Learned estimates of DFT results for known or invented materials (not first-principles results)

## hexagonal CaAl3Ga2 (P63/mmc, no. 194)
ML-r²SCAN results
estimated band gap: 0.00 eV

## trigonal ZrTi3Sb2C3 (P-31m, no. 162)
ML-r²SCAN+rVV10 results
energy of formation: -0.83 eV per atom

## amorphous (Ta2O5)0.64(Bi2O3)0.162(SiO2)0.198
ML-r²SCAN with HSE06's shift results
remark: a learned potential made the glass; this method failed a lab check
estimated Tauc gap: 4.51 eV

## monoclinic LiCr5Se8 (P2, no. 3)
ML-r²SCAN results
shear modulus: 32.9 GPa

## cadmium (0001)/sodium tantalate (001) (orthorhombic perovskite type) interface
ML-r²SCAN+rVV10 with HSE06 band edges results
electron barrier: 0.11 eV

## LaY3Se6 (P21/m), neutral La vacancy, La-rich
ML-r²SCAN results
defect formation energy: 7.81 eV

## monoclinic Mg5NiO6 (C2/m, no. 12)
ML-r²SCAN results
remark: without LO-TO splitting
top optical phonon: 586 cm⁻¹

## orthorhombic Na3BAs2 (Ibam, no. 72)
an ML model of an optimally tuned hybrid with spin-orbit coupling results
estimated band gap: 2.11 eV

## cubic Sr5Ir4As4Br2F4 (F-43m, no. 216)
ML-r²SCAN+rVV10 results
shear modulus: 33.7 GPa

## Ba2YAs4PdSe9S4 (P21)
ML-r²SCAN+rVV10 results
hole mass: 4.0 m_e

## Mn2GaSi (Cmcm)
ML-r²SCAN results
resistivity at 300 K: 38.7 μΩ cm

## amorphous Sb14Te26Se32S28
ML-HSE results
remark: a learned potential made the glass
estimated gap without tail states: 1.53 eV